In place of calculations or measurements, all entries below give a machine-learned model's estimate of what the named method would yield. Some random noise has been added.

We consider a pair of adjacent defects in InGaZnO4 (P2/m) comprising the Ga monovacancy and Ta at a site normally held by In, for which the surrogate HSE06 neutral binding energy (referenced to the two isolated neutral defects, positive if pairing is favoured) is about 4.0 eV.
The pair binding energy (energy of the isolated neutral defects minus that of the neutral pair) for the H-on-Sb substitution and one Mn atom in an interstitial position on neighbouring sites in GaSb, according to surrogate HSE06, is 2.64 eV.
The surrogate HSE06 neutral-pair binding energy (positive when the pair is more stable than its separate neutral parts) for the Co_Sn substitutional defect adjacent to substitutional La on the Sn site in SnO is 0.0 eV.
If you need the pair binding energy (neutral charge states, negative if unbound) for Co substituting for Al and the Cu interstitial side by side in Al2O3 (C2/m), surrogate HSE06 gives 1.17 eV.
Next is rutile TiO2 containing the Fe-on-Ti substitution and Hf substituting for Ti as nearest neighbours, where surrogate HSE06 puts the binding energy (drop in energy from two distant neutral defects to one neutral pair) at 0.7 eV.
With exchange and correlation described by surrogate HSE06, the defect-defect binding energy for Be substituting for Si next to the Ni interstitial in ZrSiO4 (remark: all defects neutral) is 6.6 eV.
With surrogate HSE06, the defect-pair binding energy (all species neutral, positive for attraction) for the 1NN complex of an extra Ag atom between lattice sites with an interstitial Sc atom in Si3N4 (P63/m) is 0.54 eV.
Applied to an extra Zn atom between lattice sites adjacent to one As atom in place of a host O atom in In2O3, surrogate HSE06 gives the complex binding energy (sum of the two neutral formation energies minus that of the neutral pair) as 1.9 eV.
In surrogate HSE06, the pairing energy (isolated neutral defects minus neutral pair, positive if bound) associated with an interstitial Ru atom with Mo at an interstitial site as its nearest neighbour in rutile GeO2 is -0.4 eV.
Our surrogate HSE06 estimate of the pair dissociation energy (energy needed to split the neutral pair into isolated neutral defects) for the 1NN complex of Pd at an interstitial site with an interstitial Cu atom in BeO (P63mc) is 1.6 eV.
The surrogate HSE06 value of the pair stabilization energy (energy saved by combining two neutral defects into a neutral complex) for the Mn_i defect and Bi at a site normally held by O side by side in Al2O3 (C2/m) is 3.06 eV.
As for a single Ta interstitial next to Re substituting for Ga in β-Ga2O3, the pairing energy (isolated neutral defects minus neutral pair, positive if bound) with surrogate HSE06 comes out at 0.4 eV.
The value we adopt for the surrogate HSE06 pairwise binding energy of an extra H atom between lattice sites directly beside the O vacancy in zircon, ZrSiO4 (remark: all defects neutral) is 3.4 eV.
Surrogate HSE06 puts the neutral-pair binding energy for C substituting for O as a nearest neighbour of Pd substituting for Si in SiO2 (P3221) at 3.8 eV.
Note on a single Zr interstitial and the Ni_i defect in adjacent positions in the zinc-blende GaSb lattice (remark: all defects neutral): binding energy with surrogate HSE06 is about 1.4 eV.
For reference, the surrogate HSE06 neutral-pair binding energy (positive when the pair is more stable than its separate neutral parts) for the Te_O substitutional defect and Ge substituting for Ga side by side in crystalline InGaZnO4, with Ga and Zn ordered in rows is -0.6 eV.
